Task: estimate the ML-r²SCAN result for Hf3Pt2AuZn3 in P-62m, No. 189.
Answer: interband ε2 (3 eV) 12.8

Q: What does ML-r²SCAN+rVV10 give for Ni(001)/Sc-terminated ScB2(11−21) (aluminium diboride structure)?
A: The spacing is 1.50 Å.

Task: estimate the ML-r²SCAN result for yttrium oxide fluoride in R-3m, No. 166.
Answer: hole mass (in the ab plane) 2.39 m_e

Q: What does ML-r²SCAN+rVV10 give for In2CoTe16Pd2Pt in P-6m2, No. 187?
A: The states at Fermi level is 0.391 per eV per atom.

Q: What does ML-r²SCAN+rVV10 give for C2H8B2F6LiPO in Cmcm, No. 63?
A: The widest phonon gap is 1431 cm-1.

Q: What does ML-HSE06 give for Cd5MnO4(BO3)2 in Pmc21?
A: The estimated least direct gap is 1.98 eV.

Task: estimate the ML-r²SCAN result for La5Al6 in Cmmm, No. 65.
Answer: resistivity times mean free path along worst axis 71 ×10⁻¹⁶ Ω m²

Task: estimate the ML-r²SCAN+rVV10 result for Sr7Mg3GeAs8 in R3.
Answer: Debye temperature of the mean phonon frequency 276 K

Task: estimate the ML-r²SCAN result for Ba4LaY3Sn12 in Cmcm.
Answer: mean interband ε2 from 800 to 2500 nm 27.9

Task: estimate the ML-r²SCAN result for La2Ga3Si5 in C2/c, No. 15.
Answer: interband ε2 (2 eV) 25.2

Task: estimate the ML-r²SCAN result for Ca4Cu2ZnAl in R-3m, No. 166.
Answer: states at the Fermi level 0.563 per eV per atom

Task: estimate the ML-r²SCAN result for Nb12Ga2SnSi in R-3m, No. 166.
Answer: reflectance (450 nm) 55.8 %

Task: estimate the ML-r²SCAN result for La3Mg2RuO9 in Cm, No. 8.
Answer: hydrostatic bulk modulus 147 GPa

Task: estimate the ML-r²SCAN result for MgTiMoO6 in P4_2nm, No. 102.
Answer: estimated least direct gap 1.86 eV

Task: estimate the ML-r²SCAN result for Li2SiO2(NH2)2 in P2_1/c, No. 14.
Answer: reflectance below the gap 0.0515

Q: What does ML-r²SCAN give for BaZnB2O5 in C2, No. 5?
A: The r2SCAN gap without the coupling is 4.25 eV.